formula; method; Schottky barrier to the conduction band [eV]
interface between CoAl(110) and α-cristobalite-structured SiO2(001); ML-r2SCAN+rVV10 with HSE06 band edges; 3.27
interface between Ir(111) and Sr-terminated SrHfO3(101); ML-r2SCAN+rVV10 with HSE06 band edges; 3.07
interface between Re(0001) and SrO(001); ML-r2SCAN+rVV10 with HSE06 band edges; 2.03
interface between Ru(0001) and Bi2O3(−101); ML-r2SCAN+rVV10 with HSE06 band edges; 1.43
interface between CuPd(110) and BeAl2O4(100); ML-r2SCAN+rVV10 with HSE06 band edges; 5.52
Ti(0001) on CuAlO2(01−12) (delafossite structure); ML-r2SCAN+rVV10 with HSE06 band edges; 1.64
interface between Zr(0001) and ZrSiO4(100); ML-r2SCAN+rVV10 with HSE06 band edges; 1.57
interface between Rh(111) and baddeleyite-structured ZrO2(111); ML-r2SCAN+rVV10 with HSE06 band edges; 1.85